# A fitted model's guesses for real and hypothetical materials (not first-principles results)

[ML-r2SCAN meta-GGA] Cu2GeTeSe2 (Imm2), (100) surface: E_surf = 0.36 J/m^2
[ML-r²SCAN+rVV10] TlHgSbS₃ (No. 15), (111) surface plane: E_surf = 0.35 J/m^2
[ML-r²SCAN+rVV10] intermetallic Sr₂CdPb (No. 63), (110) surface plane: E_surf = 0.66 J/m^2
[ML-r2SCAN meta-GGA] Mg₁₅PtHf₁₆N₃₂ (magnesium platinum hafnium nitride) (No. 119), (001) surface plane: E_surf = 1.33 J/m^2